Q: What does ML-HSE06+D3 give for CsKTe [P4/nmm]?
A: The ΔHf is -1.19 eV per atom.

Q: What does ML-HSE06 give for the point defect Al_{Cd} in Cd3SeS2 [#43] (remark: further charges may be stable)?
A: The ε(0/+1) − Ev is 1.87 eV.

Q: What does ML-r2SCAN+rVV10 give for Ba5(AsO4)3F [P63/m]?
A: The hole effective mass is 12.3 m0.

Task: estimate the ML-r²SCAN result for a (11-26) slab of Ru4Li3Si [#187].
Answer: E_surf 1.55 J m-2

Task: estimate the ML-r²SCAN result for Os2TiSn [Fm-3m].
Answer: shear modulus G 133 GPa

Q: What does ML-r2SCAN+rVV10 give for monolayer MoSe2 on HfN(100)?
A: The work of adhesion W_adh for rigid separation is 1.35 J m-2.

Q: What does ML-r2SCAN+rVV10 give for Ca2CdAs2 [#8] (remark: without LO-TO splitting)?
A: The highest optical phonon frequency at Γ is 236 cm-1.

Task: estimate the ML-r2SCAN+rVV10 result for a (001) slab of GaAl3Te6 [#4].
Answer: ionization potential (IP) 5.43 eV

Task: estimate the ML-r²SCAN result for a (111) slab of Sc6Mn3NiRu12Pt3W3 [#123].
Answer: E_surf 2.49 J m-2

Q: What does ML-r²SCAN give for YTeF [#194]?
A: The isotopically pure average lattice thermal conductivity at room temperature (r2SCAN, BTE) is 4.6 W/mK.

Q: What does ML-r2SCAN+rVV10 with HSE06 band edges give for the point defect H_{i} in α-Mg3Sb2 (remark: further charges may be stable)?
A: The ε(0/+1) − Ev is 0.29 eV.

Task: estimate the ML-HSE06 result for 28.8Y2O3–56.1SiO2–15.1La2O3 glass (mol%) (remark: a learned potential made the glass).
Answer: estimated band gap including tail states 5.59 eV